Output of a DFT surrogate:

* Sr5Fe6Hg3O19F6 (P2/c): ML-r2SCAN+U shifted to the HSE06 gap onset of direct absorption at 1 per μm 1.4 eV
* NaLa(NH2)4 (C2/c): ML-r2SCAN shifted to the HSE06 gap onset of direct absorption at 1 per μm 4.3 eV
* FrCdP (P4/nmm): ML-r2SCAN+rVV10 shifted to the HSE06 gap onset of direct absorption at 1 per μm 1.3 eV
* CsPb2Br5 (I4/mcm): ML-r2SCAN+rVV10 shifted to the HSE06 gap onset of direct absorption at 1 per μm 4.0 eV
* C20H15NO (P-1): ML-r2SCAN+rVV10 shifted to the HSE06 gap onset of direct absorption at 1 per μm 3.2 eV
* Na2CoF5 (C2/c): ML-r2SCAN+U shifted to the HSE06 gap onset of direct absorption at 1 per μm 4.4 eV
* NaAg2Cl3 (Pmmn): ML-r2SCAN shifted to the HSE06 gap onset of direct absorption at 1 per μm 4.2 eV
* Sr3CaMn2O5Se2 (I-4m2): ML-r2SCAN shifted to the HSE06 gap onset of direct absorption at 1 per μm 2.8 eV